Machine-learning estimates, not calculations

When the -1 state of Au_Si with a neighbouring V_Si in SiC (F-43m) (3C) is calculated with estimated r2SCAN, the migration barrier is 4.52 eV.